Output of a DFT surrogate for known or invented materials:

We ran ML-DD-RSH-CAM on N on Se's site in SrAg3GaSe4 (Pnma) (remark: further charges may be stable) and found that its acceptor ionization energy (0/-) is 0.1 eV.
When cesium tetrafluoroaurate (CsAuF4) (I4/mcm) is calculated with ML-HSE06, the electronic dielectric constant is 2.2.
We ran ML-r2SCAN+rVV10 on Fm-3m AgBr(110) on I-42d CuGaSe2(101), fit 2 (remark: this method failed a lab check) and found that its separation work is 0.6 J m⁻².
When the (103) surface plane of GaAgSn6Pt4 (P4/mmm) is calculated with ML-r2SCAN, the vacuum work function is 4.4 eV.
We ran ML-PBEsol on the (110) surface plane of Sr3CoO (Pm-3m) and found that its surface energy is 0.6 J m⁻².
We ran an ML model of a dielectric-dependent hybrid+SOC on KTaO3/SrZr0.25Ti0.75O3 on SrHfO3(001) (remark: this method failed a lab check) and found that its electron barrier from KTaO3 into SrZr0.25Ti0.75O3 is 0.0 eV.
When Ru solute in Co at 600 K is calculated with ML-r2SCAN, the grain boundary segregation free energy is -0.2 eV.
We ran ML-r2SCAN+rVV10 on amorphous C28B25N18H29 at 2.119 g/cm³ (remark: a learned potential made the glass) and found that its elastic modulus (E) is 185 GPa.